# ML estimates for possibly hypothetical materials (not first-principles results)

Crystal & Symmetry & System & Method & Result \\
\hline
hexagonal CdHf3C4(10-10) surface & P63/mmc & - & ML-RPBE & H adsorption energy (RPBE) -0.8 eV \\
tetragonal MgBa3Se4(102) surface & I-42m & - & ML-RPBE & O adsorption energy (RPBE) 1.1 eV \\
cubic Ca2Pd21B6(100) surface & Fm-3m & - & ML-RPBE & O adsorption energy (RPBE) -0.1 eV \\
Ga8SbAs7 & Pmn21 & (120) surface & an ML model of the study of adsorption in HSE06 (starting from r2SCAN's structures) & hydrogen adsorption energy calculated with the HSE06 hybrid functional 0.6 eV \\
tetragonal Ti8Nb24CuHg7(001) surface & P4mm & - & ML-RPBE & ΔE_OH* (RPBE) -0.2 eV \\
LiAlSi & P4/nmm & (001) surface & ML-RPBE & ΔE_OH* (RPBE) -0.5 eV \\
monoclinic Ag4HgGe2S7(010) surface & Cc & - & an ML model of the study of adsorption in HSE06 (starting from r2SCAN's structures) & ΔE_ads(CH3) at the HSE06 level 0.6 eV \\
orthorhombic Ti4TaN5(105) surface & Immm & - & an ML model of the study of adsorption in HSE06+D4 (starting from r2SCAN's structures) & energy change on chlorine adsorption using the HSE06 hybrid functional with Grimme's D4 dispersion -2.2 eV \\
monoclinic MgNi28In8Sc3Sn8(001) surface & Pm & - & ML-RPBE & O adsorption energy (RPBE) 0.1 eV \\
hexagonal Sc10Ga3Te3(10-10) surface & P-62m & - & an ML model of the study of adsorption in HSE06 (starting from r2SCAN's structures) & ΔE_ads(CO) at the HSE06 level -2.8 eV \\
orthorhombic MoCrFe(010) surface & Imma & - & an ML model of the study of adsorption in HSE06 (starting from r2SCAN's structures) & sulfur adsorption energy calculated with the HSE06 hybrid functional -3.2 eV \\
orthorhombic ThRh2As(010) surface & Pna21 & - & ML-RPBE & ΔE_CH3* (RPBE) 0.6 eV \\
Bi4ICl3 & Cmc21 & (010) surface & ML-r2SCAN meta-GGA & Ead of H using r²SCAN 0.7 eV \\
trigonal Y3TaIn2Fe4B6(10-11) surface & P-3m1 & - & ML-RPBE & O adsorption energy (RPBE) -1.9 eV \\
monoclinic ZrU4Sn3N8(001) surface & P2/m & - & ML-RPBE & O adsorption energy (RPBE) 0.8 eV \\
Ag3SnTe3 & R-3 & (10-10) surface & ML-RPBE & H adsorption energy (RPBE) 0.3 eV \\
orthorhombic CuCdVO4(010) surface & Cmcm & - & ML-RPBE & ΔE_OH* (RPBE) 1.0 eV \\
tetragonal ZnPd6Zr(114) surface & P4/mmm & - & ML-RPBE & ΔE_CO* (RPBE) -1.5 eV \\
rhombohedral Li3AcSi19TeMo15(10-11) surface & R-3m & - & ML-r2SCAN meta-GGA & Ead of S using r²SCAN -2.0 eV \\
CaNiSi2O6 & C2/c & (110) surface & an ML model of the study of adsorption in HSE06 (starting from r2SCAN's structures) & oxygen adsorption energy calculated with the HSE06 hybrid functional 3.2 eV \\
orthorhombic GeSiS(201) surface & C222 & - & ML-RPBE & H adsorption energy (RPBE) -0.2 eV \\
trigonal Ba8Sr2Zn3Cu(0001) surface & P-3m1 & - & ML-RPBE & N adsorption energy (RPBE) -0.8 eV \\
MnFe2B2 & I4/mmm & (112) surface & ML-RPBE & N adsorption energy (RPBE) -0.6 eV \\
orthorhombic InGa6AgGePt3(001) surface & Pmm2 & - & ML-BEEF-vdW, on RPBE's structures & energy of adsorption Ead of hydrogen at the BEEF-vdW level 0.1 eV \\